Machine-learning estimates, not calculations

formula; theory; remark; W_sep [J/m2]
Cu(001) on Nb2O5(110) (B-type pentoxide structure); ML-predicted r²SCAN+rVV10; this method failed a lab check: a work of adhesion's change between two substrates; 1.1
TaSi2(11−21) (C40 type)–CuPd(110) interface; ML-predicted r²SCAN+rVV10; this method has passed no lab check, and failed one on pairs that react; 3.69
SiO2(100) (rutile structure)–CuZn(110) interface; ML-predicted r²SCAN+rVV10; this method failed a lab check: a work of adhesion's change between two substrates; 0.28
CoPt(001) (P4/mmm) on HfZrO4(001) (P-1) [baddeleyite (001)]; ML-predicted r²SCAN+rVV10; this method failed a lab check: work of separation; 2.07